Estimates, from a fitted model

# ML-estimated static permittivity; ML-estimated polycrystalline shear modulus [GPa]; ML-estimated Debye temperature Θ_D [K]
Nd2MnCoSiO8: 14 64 450
monoclinic LiRhSi₂O₆ (C2/c): 7.1 67 600
Ca₃Si₆Pt₂O₁₉: 7.7 56 500
CdRbP₂H₅O₉: 6.5 18.0 330
Be₃Y₂O₆: 14 89 670
DyTiPO6: 16 65 510
Al2NiS4: 10 29.8 350
ScMn₂Ta₀.₉₂V₀.₀₈O₆: 24 72 480
NbMnCu₂O₆: 19 53 420
Na₀.₉₆K₀.₀₄F: 5.2 28.9 480
Ca₂BaGe₂O₇: 11 38.5 390
MoEu₃O₆: 20 59 380
TiBaAs₂: 21 31.4 270
Nb₂PrNaO₇: 51 56 430
SrBrCl: 8 15.4 210
Sr₁.₂Ba₀.₈DyPCe₀.₀₁₈O₆.₀₄: 15 57 420
silver monohydride: 17 19.0 230
Y0.95Sc0.05F3: 10 51 440
SrH₇C₂PS₆O₂: 6.2 7.7 250
Sr₂O₃: 12 42.4 390
Cs₀.₂₅Rb₀.₇₅I: 5.5 5.7 110
Ca2GdNbO6: 29 73 480
Ba₂Ce₀.₀₁₈HoTa₀.₀₅Nb₀.₉₅O₆.₀₃₆: 40 83 430
Tl₄LaClO₈: 19 27.1 220
AlLiTm₄O₈: 15 71 420
Ba2TbNbCe0.018C0.06O5.976 (I4/m): 40 69 400
Ti₀.₆₂Hf₀.₃₈SrO₃: 90 104 490
BaCsAs₃O₉: 9 26.2 300
Rb3AlAs2: 10 7.9 160
Mg₀.₉₄Zn₀.₀₆V₂O₆: 12 37.8 440
cobalt sesquioxide: 13 113 620
V₂CaSr₃S₉: 14 19.2 270